README: all listed values are machine-learned estimates of what the stated method would give and should not be cited as calculations or measurements. Some random noise has been added.

The ML-predicted HSE06 data give the pairwise binding energy for fluorite CeO2 containing an extra Pt atom between lattice sites and one Sb atom in place of a host Ce atom as nearest neighbours (remark: all defects neutral) as 2.85 eV.
As for a film of Ir(111) on CaWO4(001) (scheelite structure) with C impurities at 6.1e14 cm⁻² at the interface (remark: not checked against measurements), the interfacial work of separation with ML-predicted r2SCAN comes out at about 0.2 J/m2.
The ML-predicted HSE06 interstitial binding energy (relative to the existing neutral cluster and a distant neutral interstitial, positive if bound) for silicon containing Pd at an interstitial site attached to the Be3V complex is 2.87 eV.
We consider an extra Sc atom between lattice sites adjacent to the Mo_i defect in bulk hexagonal BN (remark: all defects neutral), for which the ML-predicted HSE06 defect-pair binding energy is about 2.3 eV.
The short answer is that the ML-predicted r2SCAN energy of segregation (dopant at the optimal interface site minus dopant in the semiconductor) for a single Al atom replacing Si at the PtTe2/Si(110) interface (remark: an idealized interface) is -1.8 eV.
The energy of segregation (dopant at the optimal interface site minus dopant in the semiconductor) that ML-predicted r2SCAN assigns to a substitutional Ga atom where CuAl meets Si(111) (remark: an idealized interface) is about -0.9 eV.
